Properties predicted by machine learning for materials that may not exist (not simulated directly):

ML-r²SCAN+rVV10 run on Na2BaSnTe4 (I-42m, tetragonal), (100) surface finished: ionization potential = 5.73 eV
an ML model of the study of adsorption in HSE06+D4 (starting from r²SCAN's structures) run on Y2PdV (P2_1/m, monoclinic), (100) surface finished: adsorption energy of CO by HSE06+D4 = -2.54 eV
ML-r²SCAN+rVV10 run on Ho2S7O16 (P1, triclinic) (remark: 4f levels left out) finished: estimated band gap = 3.00 eV
ML-r2SCAN meta-GGA run on ZnTi3Te6 (P-31m), (0001) surface finished: work function = 4.62 eV
ML-r²SCAN+rVV10 run on niobium-tungsten-phosphorus-selenium glass (23 at.% Nb, 14 at.% W, 46 at.% P and 17 at.% Se) (remark: a learned potential made the glass) finished: formation energy = -0.42 eV/atom
ML-r2SCAN meta-GGA run on Ba3Si2PtO9 (P-3m1), (11-22) surface finished: surface energy = 0.72 J/m²
ML-r2SCAN meta-GGA run on PuUZnNiSn2Se6 (Pc) finished: hole mass = 2.66 m_e
ML-r2SCAN meta-GGA run on SrAg2O2 (I4_1/amd, tetragonal), temperature: 300 finished: mean lattice thermal conductivity with one isotope of each element at 300 K by the Boltzmann equation in r2SCAN = 1.62 W/(m K)